Neural-network predictions for materials that may not exist (not first-principles results)

ML-r²SCAN+rVV10 run on C26H31N3O6 (P1) finished: electron band mass = 10.7 m₀
ML-r²SCAN+rVV10 with HSE06 band edges run on orthorhombic Cr3C2(001)/TiO2(112) [I41/amd] (remark: this method failed a lab check) finished: electron Schottky barrier = 0.25 eV
ML-r²SCAN run on La2ZnSb3Rh3 (P42/nmc) finished: electrical resistivity at 300 K = 51 micro-ohm cm
ML-r²SCAN run on Au3 Cs1 Ga2 (Pnma) finished: E_form = -0.34 eV atom⁻¹